Estimates, from a fitted model

Columns: ML-estimated direct band gap [electron-volts]; ML-estimated fundamental gap [electron volts]; ML-estimated characteristic Debye temperature [kelvins]; ML-estimated enthalpy of formation from the elements [eV/atom]
Bi2InS2 | 0.77 0.56 161 -0.37
AgCu4RhSe10W2 | 1.48 1.35 185 -0.35
Na2O11P4 | 7.51 7.45 428 -2.43
Hg3In2Se4Te2 | 0.81 0.92 144 -0.37
AlAs2PZn3 | 1.52 1.39 325 -0.41
K2HgH10C8N2 | 3.40 2.92 213 -0.09
ordered Si1.5Ge1.5N4 | 5.30 4.41 757 -0.76
BiBr6NaRb2 | 3.47 2.52 139 -1.46
BiI7In2Se | 1.98 1.97 111 -0.53
ZnSiAg2Se4 [Pmn21] | 2.33 2.28 205 -0.47
O8PtSrV2 | 2.52 1.66 331 -2.17
BaN2Ti | 1.85 1.64 381 -1.48
Cs2KAlBr0.3I5.7 | 3.93 3.80 101 -1.48
RhSbV [F-43m, No. 216] | 0.69 0.32 286 -0.40
Ba2La3NiO10Ta | 3.60 3.17 374 -3.26
As3CaKMn3 | 1.04 0.86 249 -0.69